Q: What does ML-DFT-r2SCAN give for monoclinic Hf₂Ga₃Sn₃Pd₃Pt₂Au₂ (space group C2/m, #12)?
A: The predicted energy gap is 0.00 eV.

Task: estimate the ML-r²SCAN+rVV10 result for amorphous Se₄₆Te₃₈Si₁₆ (remark: a learned potential made the glass).
Answer: formation energy E_f -0.14 eV atom⁻¹

Q: What does ML-r²SCAN with HSE06 band edges give for Nb₃Au₂/AlN(0001) (remark: this method failed a lab check)?
A: The electron injection barrier is 2.51 eV.

Q: What does ML-r²SCAN+rVV10 give for amorphous GeO₂-Ta₂O₅ (molar ratio 75.8:24.2) (remark: a learned potential made the glass)?
A: The mass density ρm is 5.34 g/cm3.

Task: estimate the ML-r²SCAN+rVV10 result for amorphous Si₀.₈₃Zn₀.₁₇O₀.₅N₀.₈₉ (remark: a learned potential made the glass).
Answer: mass density ρm 3.15 g/cm3

Q: What does ML-DFT-r2SCAN give for orthorhombic Rh₅Cr₃ intermetallic (space group Cmmm, #65)?
A: The K0 is 210 GPa.

Q: What does ML-r²SCAN+rVV10 with HSE06 band edges give for LaCuO₂(011̄2) contacted by Bi(011̄2) (remark: this method failed a lab check)?
A: The electron injection barrier is 1.94 eV.

Task: estimate the ML-r²SCAN+rVV10 result for amorphous Ga₅₅Se₂₈Al₁₇ (remark: a learned potential made the glass).
Answer: mass density ρm 4.75 g/cm3

Task: estimate the ML-DFT-r2SCAN result for Ta2Ni on Si(001), with segregated Ir.
Answer: interfacial energy γ 0.01 J/m^2

Task: estimate the ML-r²SCAN+rVV10 result for monolayer BiOCl on Sc(10-10).
Answer: work of adhesion W_adh for rigid separation 5.66 J/m^2

Q: What does ML-DFT-HSE06 give for substitutional C on the P site (CP) in tetragonal ZnP₄ (zinc phosphide) (space group P4₁2₁2, #92) (remark: further charges may be stable)?
A: The (+1/0) CTL above the VBM is 0.30 eV.

Q: What does ML-DFT-HSE06 give for tetragonal Ca₂SiO₄ (space group P4/mmm, #123)?
A: The ion-clamped dielectric constant is 3.29.

Q: What does ML-DFT-r2SCAN give for the crystalline ZrN/a-SiO₂ interface (remark: a learned potential made the glass; this method failed a lab check)?
A: The effective gate work function φm,eff is 3.12 eV.

Q: What does ML-DFT-r2SCAN give for orthorhombic Y₅Mg₁₃Cu₅ intermetallic (space group Cmcm, #63)?
A: The predicted energy gap is 0.00 eV.

Task: estimate the ML-DFT-r2SCAN result for tetragonal Ag₂MgGeTe₄ (space group I4̄2m, #121) (temperature: 300).
Answer: lattice contribution to the thermal conductivity at room temperature (directional average, single isotope per element, r2SCAN + BTE) 1.14 W/m-K

Q: What does ML-r²SCAN+rVV10 give for monoclinic Cs₂ZrBr₄Cl₂ (space group C2/m, #12)?
A: The CBM effective mass is 2.23 m_e.